Surrogate-model predictions for materials that may not exist:

formula; symmetry; functional; resistivity at 300 K [μΩ cm]
Ta3Au; P4/nmm; ML-r²SCAN; 31.7